Estimated by a model fitted to DFT

monoclinic O2Zr (P21/c), nitrogen hopping between interstitial positions, charge state +1 by ML-predicted r²SCAN → migration barrier 2.45 eV
zircon-type O4SiZr (I41/amd), germanium hopping between interstitial positions, charge state 0 by ML-predicted r²SCAN → migration barrier 0.41 eV
3C-CSi (F-43m), silicon-vacancy-assisted migration of silicon-site magnesium, charge state +2 by ML-estimated r²SCAN → migration barrier 5.3 eV
diamond-cubic C (Fd-3m), carbon-vacancy-assisted migration of carbon-site molybdenum, charge state +2 by ML-r²SCAN → migration barrier 8.35 eV
zincblende TeZn (F-43m), strontium hopping between interstitial positions, charge state +2 by surrogate r²SCAN → migration barrier 1.26 eV
bulk 2H-Se2W (P63/mmc), sulfur hopping between interstitial positions, charge state +1 by surrogate r²SCAN → migration barrier 0.99 eV
tetragonal OSn (P4/nmm), chromium hopping between interstitial positions, charge state +3 by estimated r²SCAN → migration barrier 1.05 eV
ordered zincblende As2GaIn (P-4m2), platinum hopping between interstitial positions, charge state 0 by ML-predicted r²SCAN → migration barrier 0.49 eV
ZnO (P63mc), Ti migration by the interstitial mechanism, wurtzite, charge +4 by ML-r²SCAN → migration barrier 1.42 eV
bixbyite In2O3 (Ia-3), indium-vacancy-assisted migration of indium-site phosphorus, charge state -3 by ML-r²SCAN → migration barrier 2.43 eV
orthorhombic F3Y (Pnma), zirconium hopping between interstitial positions, charge state +4 by ML-estimated r²SCAN → migration barrier 2.33 eV
hexagonal La2O3 (P-3m1), bismuth hopping between interstitial positions, charge state +3 by surrogate HSE06 → migration barrier 1.41 eV
corundum Al2O3 (R-3c), carbon hopping between interstitial positions, charge state +2 by ML-estimated r²SCAN → migration barrier 3.08 eV
zincblende AsB (F-43m), boron-vacancy-assisted migration of boron-site hafnium, charge state 0 by ML-predicted r²SCAN → migration barrier 3.96 eV
rhombohedral AlLaO3 (R-3c), chromium hopping between interstitial positions, charge state +1 by estimated HSE06 → migration barrier 1.51 eV
bixbyite O3Sc2 (Ia-3), bromine hopping between interstitial positions, charge state +3 by estimated HSE06 → migration barrier 1.87 eV